ML estimates for known or invented materials:

Nd2SeAs3 (space group Pnma) / ML-DFT-HSE06 (remark: 4f levels left out) / estimated bandgap energy 0.00 eV
orthorhombic perovskite-type NaTaO3(120) covered by Os(0001) / ML-r²SCAN+rVV10 with HSE06 band edges / φBn 0.67 eV
Sc-doped hcp-Co at 650 K / ML-DFT-r2SCAN / GB segregation free energy -0.70 eV
Rh2Ge on a Ge(110) substrate / ML-DFT-r2SCAN / interfacial energy γ 0.37 J/m2
Li2Tl2SnTe4 (space group Fmm2) / ML-r²SCAN+rVV10 / enthalpy of formation -0.58 eV atom⁻¹
Ra3Ta5TiBiO19 (space group P2/m) / ML-DFT-r2SCAN / compression modulus 127 GPa
Sc6GaGe2 (space group Immm) / ML-DFT-r2SCAN / enthalpy of formation -0.66 eV atom⁻¹
CuRuAsGe (space group Pmn21) / ML-DFT-r2SCAN / modulus of rigidity 71 GPa
Y2CuInS4 (space group Cmcm) / ML-r²SCAN+rVV10 / me* 0.68 m₀
Co4Ni18Sb3As2 (space group C2/m), neutral As vacancy, As-rich / ML-DFT-r2SCAN / E_form 1.98 eV
Tm2Ti3As3P2Ru3 (space group Pnma) / ML-DFT-r2SCAN / room-temperature resistivity 137 micro-ohm cm
Hf2GeO6 (space group C2/c), O self-interstitial (O_i) / ML-DFT-HSE06 (remark: further charges may be stable) / (0/+) level relative to the valence band maximum 1.18 eV
Ga0.5In0.5As/ZnTe interface, pseudomorphic on Hg0.4375Mg0.5625Se(110) / ML-HSE06 with spin–orbit coupling (remark: this method failed a lab check) / conduction band offset Ec(ZnTe) − Ec(In0.5Ga0.5As) 1.57 eV
ScTa8Nb14Ga9Rh2 (space group C2), Rh–Sc exchange defect, charge: 0 / ML-DFT-r2SCAN / antisite pair formation energy (nearby sites) 0.96 eV
amorphous Zr–O–N (35.1 at.% Zr, 54.5 at.% O and 10.4 at.% N) / ML-r²SCAN+rVV10 (remark: a learned potential made the glass) / volumetric mass density 5.55 g/cc
Mg on an InAs(001) substrate / ML-DFT-r2SCAN / interfacial energy γ -0.39 J/m2
amorphous Ti61Ba32Fe7 oxide / ML-DFT-r2SCAN (remark: a learned potential made the glass) / total dielectric constant (electronic + ionic) 19.0
MgGa4O7 (space group C2/c), (10-1) surface / ML-DFT-r2SCAN / IP 7.07 eV
Ba3W2O9 (space group C2/c), (10-2) facet, from the bulk band edges / ML-DFT-HSE06 / IP 7.10 eV
NaC3O2N4H3 (space group P-1) / ML-DFT-HSE06 / high-frequency dielectric constant 2.50
shcherbinaite-type V2O5(001) covered by TiN(001) / ML-r²SCAN+rVV10 (remark: this method failed a lab check) / interfacial cleavage energy 1.70 J/m2
amorphous Si–Ta–La–O–N (25.8 at.% Si, 5.9 at.% Ta, 3.1 at.% La, 52.7 at.% O and 12.4 at.% N) / ML-DFT-r2SCAN (remark: a learned potential made the glass) / estimated electronic band gap taking tail states into account 2.85 eV
TaCdIn2AgS7 (space group Imma) / ML-r²SCAN and r²SCAN+rVV10 / high-frequency dielectric constant 9.0
Zn2SSe (space group R3m) / ML-DFT-r2SCAN / compression modulus 71 GPa
osmium diboride (space group P6/mmm), (10-11) facet / ML-RPBE / RPBE adsorption energy of N -0.10 eV
TcMo4O10 (space group R-3) / ML-r²SCAN+U and HSE06 / high-frequency dielectric constant 7.94
amorphous Si49Ba35Mo16 oxynitride with 24% N / ML-r²SCAN+rVV10 (remark: a learned potential made the glass) / formation energy per atom -2.59 eV atom⁻¹
Er5Si3 on a Si(001) substrate, with Be segregated at the interface / ML-r²SCAN with HSE06 band edges (remark: this method failed a lab check; 4f levels left out) / φBn 0.24 eV
Sc3MnFe3CoO16 (space group P-1) / ML-r²SCAN+U / estimated bandgap energy 0.56 eV
BaTa on amorphous ZrO2 / ML-DFT-r2SCAN (remark: a learned potential made the glass) / unrelaxed interfacial separation energy per unit area 2.66 J/m2
fluorite-type BaF2(110) covered by Pb(001) / ML-r²SCAN+rVV10 (remark: this method failed a lab check) / interfacial cleavage energy 0.23 J/m2
Al2SbP (space group P-4m2), P and Sb on each other's sites, charge: 0 / ML-r²SCAN+rVV10 / antisite pair formation energy (nearby sites) -0.25 eV